# Learned estimates of DFT results for real and hypothetical materials (not first-principles results)

non-crystalline Mg0.47Sc0.37Si0.16O1.345
functional: an ML model of a learned potential
density: 3.28 g/cm³

non-crystalline Ge0.09Sb0.14Te0.45Se0.32
functional: an ML model of a learned potential
density: 5.23 g/cm³